{"formula": "single-layer phosphorene contacted by ZrTe2", "xc": "ML-r²SCAN+rVV10 with HSE06 band edges", "remark": "this method failed a lab check", "Schottky barrier height for electrons [eV]": 1.08}
{"formula": "ZnBe3Se4", "sg": "P3m1", "case": "Se_Be defect", "xc": "ML-HSE06 hybrid DFT", "remark": "further charges may be stable", "(+/0) thermodynamic transition level above the valence band edge [eV]": 0.50}
{"formula": "Si3Ge/a-SiO0.8N0.8 interface", "xc": "ML-r²SCAN with hybrid band edges", "remark": "a learned potential made the glass; this method failed a lab check", "conduction-edge offset (Si1O0.8N0.8 relative to Si3Ge) [eV]": 2.61}
{"formula": "single-layer ZrNCl contacted by Cd(0001)", "xc": "ML-r²SCAN+rVV10 with HSE06 band edges", "remark": "this method failed a lab check", "Schottky barrier height for electrons [eV]": 0.12}
{"formula": "La(111)/LaScO3(010)", "xc": "ML-r²SCAN+rVV10", "remark": "this method failed a lab check", "work of separation [J/m2]": 2.19}
{"formula": "single-layer PtTe2 contacted by Pd(111)", "xc": "ML-r²SCAN+rVV10", "unrelaxed work of adhesion [J/m2]": 1.93}
{"formula": "Hf11N12", "sg": "P-1", "xc": "ML-r2SCAN meta-GGA", "r2SCAN plasma frequency [eV]": 5.15}
{"formula": "(211)-oriented FeCo3Be4 surface", "sg": "Im-3m", "xc": "ML-r2SCAN meta-GGA", "electron work function [eV]": 4.42}
{"formula": "(101)-oriented Hf2OsPtSb2 surface", "sg": "P2_1/m", "xc": "ML-r2SCAN meta-GGA", "specific surface energy [J/m2]": 1.18}
{"formula": "glassy (SnO2)0.528(GeO2)0.348(Ga2O3)0.124", "xc": "ML-r2SCAN meta-GGA", "remark": "a learned potential made the glass", "εs": 12.1}
{"formula": "Pr4MgTe", "sg": "P2_1/m", "xc": "ML-r2SCAN meta-GGA", "E_f [eV atom⁻¹]": -0.54}
{"formula": "ordered CdSn0.5Si0.5P2", "sg": "I-4", "case": "v_Sn defect", "xc": "ML-r²SCAN with HSE06 band edges", "remark": "further charges may be stable", "(+/0) thermodynamic transition level above the valence band edge [eV]": 0.83}
{"formula": "Ag2Ni3Ge", "sg": "Cmcm", "xc": "ML-r2SCAN meta-GGA", "E_f [eV atom⁻¹]": -0.01}
{"formula": "amorphous Si0.8Tm0.2O1.9 on 4H-SiC", "xc": "ML-r²SCAN with hybrid band edges", "remark": "a learned potential made the glass; this method failed a lab check; 4f levels left out", "conduction-edge offset (Si0.8Tm0.2O1.9 relative to 4H-SiC) [eV]": 2.33}
{"formula": "Sc2(CN2)3", "sg": "Pm", "xc": "ML-r²SCAN+rVV10", "bulk modulus B0 [GPa]": 90}
{"formula": "YGaAl2", "sg": "Imm2", "xc": "ML-r²SCAN, quasi-harmonic to first order", "αV/3 at 300 K (r2SCAN) [ppm/°C]": 13.2}